Estimates, from a fitted model

For each compound: ML-estimated phonon thermal conductivity [W m⁻¹ K⁻¹]; ML-estimated bulk modulus B [gigapascals]; ML-estimated Debye temperature [K]; ML-estimated hardness [GPa]; ML-estimated enthalpy of formation [eV/at.]
SmGeAu is 3.42 96 261 3.37 -0.8
Mn1.01Te0.25Se0.75 is 2.28 43.4 193 1.48 -0.74
Pr0.9Pd0.04Rh3.96Sb12 is 1.85 97 255 5.1 -0.45
Cs2Ge3As3 is 1.34 23.4 176 2.35 -0.35
Te4Bi0.54PbSb1.46 [R-3m] is 0.71 39.7 162 0.56 -0.20
Co2CsSb2 is 2.71 37.7 200 3.53 -0.25
SnSc2Se [Cmcm] is 5.9 72 312 3.77 -1.3
Pb0.6Sn0.4S is 0.72 42.3 202 0.64 -0.52
YCsS2 is 2.73 46.1 268 2.13 -2.2
FeErSb is 3.72 87 260 4.00 -0.66
LaAgTe2 [Fm-3m] is 0.78 44.3 185 1.24 -1.2
Ba6SbAs is 0.76 18.1 132 1.13 -0.75
Ge18H11Te [P21] is 2.59 27.1 232 2.95 0.08
BiSmP2Se6 is 0.75 35.1 177 1.87 -0.69
Ru4CoNAl2 is 6.8 260 415 8.5 -0.44
MgLi2SiTe4 is 2.16 29.9 184 2.06 -0.74
PrNi0.1975Cu0.5925Bi1.98 is 1.11 66 183 2.17 -0.63
GaMg2Sr4Sb2As3 is 1.45 42.9 260 3.52 -1.0
Bi2Zn2Ba is 1.54 42.6 182 1.46 -0.49
Au2PbSm2 is 2.06 80 182 3.05 -0.8
Ca3GaSb3 is 1.29 41.3 246 2.79 -0.9
CrSnTe3 is 1.54 33.2 181 1.80 -0.31
InK3As2 is 0.80 20.7 193 1.46 -0.56
ZnMnSb6 [Im-3] is 1.55 47.8 219 2.49 -0.10
Sn44La8 is 2.09 52 198 1.10 -0.38
Sr0.3Tm0.7Mg2Sb2 is 3.11 43.7 261 2.90 -0.78
FeSr3Sb3 is 1.18 40.2 212 2.66 -0.9
HoCo0.445Cu1.335As2 is 2.43 92 268 3.65 -0.72
BeZn2Sb2 is 3.68 55 259 3.10 -0.08
CuBa2Si3 is 2.46 54 310 4.33 -0.52
Ta2.09Ni6.91P4 is 3.87 220 404 9.1 -0.67
Yb0.94Fe3.4Os0.6Sb12.07 [Im-3] is 1.19 92 281 4.33 -0.19